Machine-learning estimates, not calculations

Compound	Theory	Remark	Ideal work of separation (W_sep) [J/m2]
tetragonal CdAs2(100) covered by hexagonal NbN(10-10)	surrogate r2SCAN+rVV10	this method failed a lab check: work of separation	0.68
rhombohedral MoS2(0001) covered by Cu3Au-type VIr3(111)	surrogate r2SCAN+rVV10	this method failed a lab check: work of separation	1.68